Surrogate-model predictions

compound & space group & case & functional & result \\
\hline
2H-WS2 & P63/mmc & Be on W's site next to O on S's site & estimated HSE & E$_b$ (neutral pair from neutral constituents, isolated defects minus complex) 0.38 eV \\
zinc-blende GaAs & F-43m & C on As's site next to Re on Ga's site & ML-HSE & E$_b$ (($\mathrm{C_{As}}$–$\mathrm{Re_{Ga}}$)[1-] formed from $\mathrm{C_{As}}$[1-] + $\mathrm{Re_{Ga}}$[0], isolated defects minus complex) -0.01 eV \\
zinc oxide & - & silver–vacancy complex ($\mathrm{Ag_{Zn}}$–$\mathrm{V_{O}}$) & surrogate HSE & E$_b$ (($\mathrm{Ag_{Zn}}$–$\mathrm{V_{O}}$)[1+] formed from $\mathrm{Ag_{Zn}}$[1-] + $\mathrm{V_{O}}$[2+], isolated defects minus complex) 1.71 eV \\
silicon & - & iron–lithium complex ($\mathrm{Fe_{i}}$–$\mathrm{Li_{i}}$) & ML-estimated HSE & E$_b$ (($\mathrm{Fe_{i}}$–$\mathrm{Li_{i}}$)[2+] formed from $\mathrm{Fe_{i}}$[1+] + $\mathrm{Li_{i}}$[1+], isolated defects minus complex) -0.25 eV \\